Calculated results with some random noise added

Formula; Space group; System; Functional; Remark; Result
bixbyite In2O3; Ia-3; Ga on In's site next to Zn on In's site; approximate HSE06 hybrid DFT; -; pairing energy (positive = bound) for Fermi energy at the conduction band edge -0.18 eV
MgO; Fm-3m; Ti on Mg's site next to a vacancy of O; approximate HSE06 hybrid DFT; -; pairing energy (positive = bound) for Ti_Mg⁰ + Vac_O⁰ + e⁻ ⇌ (Ti_Mg–Vac_O)⁻¹ 0.8 eV
h-BN; P6₃/mmc; defect pair of B on the N site and C incorporated on the N sublattice; approximate HSE06 hybrid DFT; "B_N–C_N(+3) may not be converged; B_N(+1) may not be converged"; pairing energy (positive = bound) for Fermi energy at the valence band edge 2.14 eV
diamond cubic Si; Fd-3m; Au on Si's site next to interstitial Si; approximate HSE06 hybrid DFT; Au_Si–Si_i(+1) has rearranged away from the named sites; pairing energy (positive = bound) for Au_Si⁻¹ + Siᵢ⁺² ⇌ (Au_Si–Siᵢ)⁺¹ 3.29 eV
monoclinic HfO₂; -; defect pair of S incorporated on the O sublattice and interstitial F; approximate HSE06 hybrid DFT; "S_O–F_i can rearrange into a lower defect; the host may rearrange around F_i(0); F_i can rearrange into a lower defect"; pairing energy (positive = bound) for neutral pair from neutral constituents 1.53 eV
CdTe; -; defect pair of Cl incorporated on the Te sublattice and In incorporated on the Cd sublattice; approximate HSE06 hybrid DFT; -; pairing energy (positive = bound) for Fermi energy at mid-gap -0.08 eV
beta-Si3N4; P63/m; interstitial O next to interstitial O; approximate HSE06 hybrid DFT; "O_i–O_i(-4) may not be converged; O_i–O_i can rearrange into a lower defect; the host may rearrange around O_i(-2)"; pairing energy (positive = bound) for Fermi energy at the conduction band edge -1.49 eV
diamond (C); -; defect pair of a substitutional As atom and a vacancy; approximate HSE06 hybrid DFT; -; pairing energy (positive = bound) for As_C⁺¹ + Vac_C⁰ ⇌ (As_C–Vac_C)⁺¹ 5.2 eV
α-quartz SiO₂; P3₂21; defect pair of B incorporated on the Si sublattice and Sn incorporated on the Si sublattice; approximate HSE06 hybrid DFT; -; pairing energy (positive = bound) for B_Si⁻¹ + Sn_Si⁰ ⇌ (B_Si–Sn_Si)⁻¹ 0.35 eV
GaN; -; defect pair of B incorporated on the Ga sublattice and the Ga self-interstitial; approximate HSE06 hybrid DFT; the host may rearrange around B_Ga–Ga_i(-1); pairing energy (positive = bound) for Fermi energy at the conduction band edge 3.31 eV
AlN; -; defect pair of Be incorporated on the Al sublattice and Zr incorporated on the Al sublattice; approximate HSE06 hybrid DFT; -; pairing energy (positive = bound) for Be_Al⁻¹ + Zr_Al⁺¹ ⇌ (Be_Al–Zr_Al)⁰ 0.38 eV
alpha-Al₂O₃; R3̄c; defect pair of C incorporated on the Al sublattice and Y incorporated on the Al sublattice; approximate HSE06 hybrid DFT; the host may rearrange around C_Al–Y_Al(+3); pairing energy (positive = bound) for C_Al⁺² + Y_Al⁺¹ ⇌ (C_Al–Y_Al)⁺³ 0.49 eV
ordered Hf₀.₅Zr₀.₅O₂; Pc; defect pair of La incorporated on the Zr sublattice and Y incorporated on the Zr sublattice, ordered alloy; approximate HSE06 hybrid DFT; "the host may rearrange around La_Zr–Y_Zr(+2); the host may rearrange around La_Zr(+2); the host may rearrange around Y_Zr(+1)"; pairing energy (positive = bound) for Fermi level at the host's own trapped hole's level 0.9 eV
zinc-blende Si₀.₅Ge₀.₅; F4̄3m; defect pair of Ga incorporated on the Si sublattice and interstitial H, ordered alloy; approximate HSE06 hybrid DFT; -; pairing energy (positive = bound) for Fermi energy at the conduction band edge -0.37 eV
monoclinic ZrO₂; -; defect pair of La incorporated on the Zr sublattice and Ti incorporated on the Zr sublattice; approximate HSE06 hybrid DFT; -; pairing energy (positive = bound) for La_Zr⁰ + Ti_Zr⁰ ⇌ (La_Zr–Ti_Zr)⁰ 0.56 eV
beta-Ga₂O₃; -; defect pair of Al incorporated on the Ga sublattice and the Ga self-interstitial; approximate HSE06 hybrid DFT; -; pairing energy (positive = bound) for Fermi level at the host's own trapped hole's level -0.31 eV
GaAs; -; defect pair of As on the Ga site and O incorporated on the As sublattice; approximate HSE06 hybrid DFT; -; pairing energy (positive = bound) for As_Ga⁰ + O_As⁺¹ ⇌ (As_Ga–O_As)⁺¹ 2.31 eV
4H-SiC; -; defect pair of B incorporated on the Si sublattice and Mg incorporated on the Si sublattice; approximate HSE06 hybrid DFT; B_Si–Mg_Si can rearrange into a lower defect; pairing energy (positive = bound) for B_Si⁻¹ + Mg_Si⁻¹ ⇌ (B_Si–Mg_Si)⁻² 0 eV
cubic Y₂O₃; -; defect pair of Si incorporated on the Y sublattice and an O vacancy defect; approximate HSE06 hybrid DFT; -; pairing energy (positive = bound) for Si_Y⁻¹ + Vac_O⁰ ⇌ (Si_Y–Vac_O)⁻¹ 0.97 eV
tetragonal SrTiO₃; -; defect pair of Al incorporated on the Ti sublattice and Sc incorporated on the Ti sublattice; approximate HSE06 hybrid DFT; "sensitive to the host's soft mode; the perfect host can distort, which the reference lacks"; pairing energy (positive = bound) for Fermi energy at mid-gap -0.09 eV